Machine-learning estimates, not calculations

## 4H-SiC (P63mc), Ge on C's site next to Li on C's site
surrogate HSE06 results
association energy for (Ge<sub>C</sub>-Li<sub>C</sub>)[−2] from Ge<sub>C</sub>[0] + Li<sub>C</sub>[−2] (energy cost of separating the pair): 0.28 eV

## A-type La<sub>2</sub>O<sub>3</sub>, pair made of Ca incorporated on the La sublattice and Ge incorporated on the La sublattice (Ca<sub>La</sub>–Ge<sub>La</sub>)
ML-HSE06 results
remark: shallow levels aren't counted
(−2/0) CTL above the VBM: 3.51 eV

## diamond cubic Si, pair made of a Pd substitutional and Mn in an interstitial position (Pd<sub>Si</sub>–Mn<sub>i</sub>)
ML-estimated HSE06 results
remark: shallow levels aren't counted
(0/+1) CTL above the VBM: 0.69 eV

## beta-Ga<sub>2</sub>O<sub>3</sub>, pair made of Ti incorporated on the Ga sublattice and Na in an interstitial position (Ti<sub>Ga</sub>–Na<sub>i</sub>)
estimated HSE06 results
association energy for (Ti<sub>Ga</sub>-Na<sub>i</sub>)[+1] from Ti<sub>Ga</sub>[0] + Na<sub>i</sub>[+1] (energy cost of separating the pair): 0.04 eV

## wurtzite BeO, migration of the Zr interstitial, q = +2
ML-predicted r2SCAN results
migration barrier: 1.71 eV

## α-Al<sub>2</sub>O<sub>3</sub> (R-3c, rhombohedral), pair made of Be incorporated on the Al sublattice and Y incorporated on the Al sublattice (Be<sub>Al</sub>–Y<sub>Al</sub>)
estimated HSE06 results
association energy for (Be<sub>Al</sub>-Y<sub>Al</sub>)[0] from Be<sub>Al</sub>[0] + Y<sub>Al</sub>[0] (energy cost of separating the pair): 0.51 eV

## m-ZrO<sub>2</sub>, pair made of C incorporated on the O sublattice and vanadium in an interstitial position
ML-estimated HSE06 results
association energy for (C<sub>O</sub>-vanadium<sub>i</sub>)[+1] from C<sub>O</sub>[−1] + vanadium<sub>i</sub>[+2] (energy cost of separating the pair): 2.45 eV

## wurtzite ZnO (P63mc), Zn on O's site next to interstitial K
ML-estimated HSE06 results
remark: shallow levels aren't counted
(+1/+2) CTL above the VBM: 1.42 eV

## rutile GeO<sub>2</sub> (P4<sub>2</sub>/mnm, tetragonal), pair made of F incorporated on the O sublattice and In incorporated on the Ge sublattice (F<sub>O</sub>–In<sub>Ge</sub>)
surrogate HSE06 results
association energy for neutral pair from neutral constituents (energy cost of separating the pair): 4.13 eV

## monoclinic HfO<sub>2</sub>, migration of the Al interstitial, q = +1
ML-estimated r2SCAN results
migration barrier: 2.59 eV

## zinc-blende GaP (F-43m, cubic), pair made of I incorporated on the P sublattice and Mn in an interstitial position (I<sub>P</sub>–Mn<sub>i</sub>)
surrogate HSE06 results
association energy for neutral pair from neutral constituents (energy cost of separating the pair): 0.56 eV

## 2H-WSe2 (P63/mmc), Na on W's site next to P on Se's site
surrogate HSE06 results
remark: shallow levels aren't counted
(−1/0) CTL below the CBM: 0.88 eV

## rutile TiO<sub>2</sub>, pair made of Sn incorporated on the Ti sublattice and an O vacancy defect (Sn<sub>Ti</sub>–Vac<sub>O</sub>)
ML-estimated HSE06 results
association energy for neutral pair from neutral constituents (energy cost of separating the pair): -0.17 eV

## zinc-blende GaAs (F-43m, cubic), pair made of Mo incorporated on the Ga sublattice and Be in an interstitial position (Mo<sub>Ga</sub>–Be<sub>i</sub>)
ML-predicted HSE06 results
remark: shallow levels aren't counted
(−1/0) CTL above the VBM: 1.26 eV

## zinc-blende InP, pair made of B incorporated on the In sublattice and a P-on-In antisite (B<sub>In</sub>–P<sub>In</sub>)
ML-HSE06 results
remark: shallow levels aren't counted
(+1/+2) CTL above the VBM: 0.9 eV

## beta-Si<sub>3</sub>N<sub>4</sub> (P6<sub>3</sub>/m, hexagonal), pair made of Ca incorporated on the Si sublattice and Sb incorporated on the Si sublattice (Ca<sub>Si</sub>–Sb<sub>Si</sub>)
surrogate HSE06 results
remark: shallow levels aren't counted
(−3/−1) CTL above the VBM: 4.43 eV

## ordered Hf<sub>0.5</sub>Zr<sub>0.5</sub>O<sub>2</sub> (Pc, monoclinic), pair made of Si incorporated on the O sublattice and Li in an interstitial position (Si<sub>O</sub>–Li<sub>i</sub>), ordered alloy structure
ML-predicted HSE06 results
association energy for (Si<sub>O</sub>-Li<sub>i</sub>)[−3] from Si<sub>O</sub>[−2] + Li<sub>i</sub>[−1] (energy cost of separating the pair): 0.44 eV

## α-SnO, pair made of a Sn vacancy defect and Cr in an interstitial position (Vac<sub>Sn</sub>–Cr<sub>i</sub>)
ML-predicted HSE06 results
association energy for (Vac<sub>Sn</sub>-Cr<sub>i</sub>)[+1] from Vac<sub>Sn</sub>[−2] + Cr<sub>i</sub>[+3] (energy cost of separating the pair): 3.13 eV

## ZnTe (F-43m), S on Te's site next to interstitial Cl
estimated HSE06 results
association energy for (S<sub>Te</sub>-Cl<sub>i</sub>)[−1] from S<sub>Te</sub>[0] + Cl<sub>i</sub>[−1] (energy cost of separating the pair): 0.31 eV

## InGaZnO<sub>4</sub> (P2/m, monoclinic), pair made of Ge incorporated on the Ga sublattice and a Zn vacancy defect (Ge<sub>Ga</sub>–Vac<sub>Zn</sub>), ordered alloy structure
ML-HSE06 results
remark: shallow levels aren't counted
(−1/+2) CTL above the VBM: 0.84 eV

## quartz (SiO<sub>2</sub>) (P3<sub>2</sub>21, trigonal), pair made of P incorporated on the Si sublattice and vanadium in an interstitial position
ML-predicted HSE06 results
association energy for neutral pair from neutral constituents (energy cost of separating the pair): 2.54 eV

## molybdenite (MoS<sub>2</sub>) (P6<sub>3</sub>/mmc, hexagonal), pair made of Ga incorporated on the S sublattice and O incorporated on the S sublattice (Ga<sub>S</sub>–O<sub>S</sub>)
ML-HSE06 results
remark: shallow levels aren't counted
(−1/0) CTL below the CBM: 0.66 eV

## wurtzite AlN (P63mc), interstitial H next to interstitial Li
estimated HSE06 results
association energy for neutral pair from neutral constituents (energy cost of separating the pair): 4.19 eV

## h-BN (P6<sub>3</sub>/mmc, hexagonal), pair made of a B vacancy defect and K in an interstitial position (Vac<sub>B</sub>–K<sub>i</sub>)
estimated HSE06 results
association energy for (Vac<sub>B</sub>-K<sub>i</sub>)[−1] from Vac<sub>B</sub>[−2] + K<sub>i</sub>[+1] (energy cost of separating the pair): 5.18 eV